Surrogate-model predictions (not first-principles results)

ML-HSE06 on a learned potential's paths gives hafnium diffusion via vacancies in silver hafnium sulfide (Ag4Hf3S8) (space group P4332) (ion charge: 1, path: the easiest) a migration energy ΔE_m of 1.3 eV.
ML-r2SCAN on a learned potential's paths gives Cu migration by the interstitial mechanism in Cu2HfSb (space group P63/mmc) (path: the easiest) a migration energy ΔE_m of 0.4 eV.
ML-r2SCAN on a learned potential's paths gives sulfur diffusion via vacancies in calcium monosulfide (CaS) (space group Fm-3m) (ion charge: -2, path: the easiest) a migration energy ΔE_m of 2.1 eV.
ML-r2SCAN on a learned potential's paths gives arsenic diffusion via vacancies in germanium diarsenide (GeAs2) (space group Pbam) (ion charge: 3, path: the easiest) a migration energy ΔE_m of 0.7 eV.
ML-r2SCAN+rVV10 on a learned potential's paths predicts that arsenic diffusion via vacancies in In3AsS6 (space group R-3m) (path: the easiest) has a migration energy ΔE_m of 1.4 eV.
ML-HSE06 on a learned potential's paths gives zinc diffusion via vacancies in ZnGaSbS (space group R3m) (ion charge: 2, path: the easiest) a migration energy ΔE_m of 1.0 eV.
ML-r2SCAN on a learned potential's paths predicts that N migration by the interstitial mechanism in SrMnZr2N4 (space group Cmcm) (path: the easiest) has a migration energy ΔE_m of 1.2 eV.
ML-HSE06 on a learned potential's paths gives indium diffusing interstitially in indium tungsten oxide (In2WO6) (space group P21/c) (ion charge: 3, path: the easiest) a migration energy ΔE_m of 1.0 eV.
ML-r2SCAN on a learned potential's paths gives oxygen diffusion via vacancies in zinc metaphosphate (ZnP2O6) (space group C2/m) (ion charge: -2, path: the easiest) a migration energy ΔE_m of 0.8 eV.
ML-HSE06 on a learned potential's paths gives barium diffusing interstitially in barium molybdate(VI) (BaMoO4) (space group I41/a) (ion charge: 2, path: the easiest) a migration energy ΔE_m of 0.2 eV.
ML-HSE06 on a learned potential's paths predicts that chromium diffusion via vacancies in sodium gallium chromium sulfide (Na3GaCr2S6) (space group C2/m) (ion charge: 2, path: the easiest) has a migration energy ΔE_m of 1.9 eV.
ML-r2SCAN+U on a learned potential's paths predicts that bromine diffusing interstitially in RbWOBr4 (space group C2/m) (ion charge: 1, path: the easiest) has a migration energy ΔE_m of 0.3 eV.